Values estimated by a neural network.

Task: estimate the ML-r²SCAN+rVV10 result for amorphous As37Se53S10 (remark: a learned potential made the glass).
Answer: mass density 4.21 g/cm³